Surrogate-model predictions

With ML-estimated HSE06, we obtain for vacancy-mediated B diffusion on the Zn sublattice in wurtzite zinc oxide (q = -1) a migration barrier of 2.08 eV. With surrogate HSE06, we obtain for a N vacancy neighboring interstitial C in wurtzite gallium nitride a pairing energy (energy released on pairing) for Fermi energy at the conduction band edge of 2.93 eV. With surrogate r2SCAN, we obtain for Te migration by the interstitial mechanism in Si2N2O (space group Cmc21) (orthorhombic, charge 0) a migration barrier of 0.74 eV. Calculations on C on the S site neighboring Zr on the W site in tungstenite (tungsten disulfide) (space group P6_3/mmc) with surrogate HSE06 (remark: shallow levels aren't counted) yield a (-1/-2) charge transition level above the VBM of 0.82 eV. With ML-HSE06, we obtain for F on the O site neighboring P on the O site in anatase (titanium dioxide) a pairing energy (energy released on pairing) for F(O)^{+1} + P(O)^{+7} → (F(O)–P(O))^{+8} of -0.71 eV. With ML-estimated HSE06, we obtain for an Al vacancy neighboring a native O interstitial in alpha-alumina (space group R-3c) a pairing energy (energy released on pairing) for V(Al)^{0} + O(i)^{+1} → (V(Al)–O(i))^{+1} of 2.59 eV. With estimated HSE06, we obtain for Lu on the Hf site neighboring interstitial Cr in monoclinic hafnium oxide a pairing energy (energy released on pairing) for neutral defects of 3.72 eV. Calculations on interstitial Li (Li(i)) diffusion in zinc-blende ZnS (q = +1) with ML-r2SCAN yield a migration barrier of 0.57 eV.